Machine-learning estimates, not calculations

Within ML-estimated r²SCAN+rVV10, R-3m Sb(01-15) on P6/mmm NbAu2(10-10) is found to have a work per unit area to separate the interface into two free surfaces of 2.5 J m⁻². Within ML-estimated r²SCAN+rVV10, molybdenum disilicide (110) (I4/mmm) on zirconium tritelluride (001) (P2$_{1}$/m) is found to have a work per unit area to separate the interface into two free surfaces of 1.2 J m⁻². Within ML-estimated r²SCAN+rVV10, titanium nitride (001)/iridium oxide (101) (rutile type) (remark: this method has passed no lab check, and failed one on pairs that react) is found to have a reversible work per unit area to separate the interface into two free surfaces of 2.8 J m⁻². Within ML-estimated r²SCAN+rVV10, barium hexafluorotitanate (01$\bar{1}$2) (R$\bar{3}$m) on LaSb$_{5}$O$_{12}$(10$\bar{1}$4) (R$\bar{3}$m) is found to have a work per unit area to separate the interface into two free surfaces of 0.6 J m⁻².